Estimated by a model fitted to DFT

P63/mmc Er(0001) on Fm-3m Al(111) / estimated r2SCAN+rVV10 / work of separation 2.61 J/m²
F-43m BeS(111)B on P-3m1 Pd3P2S8(0001) / estimated r2SCAN+rVV10 / work of separation 0.81 J/m²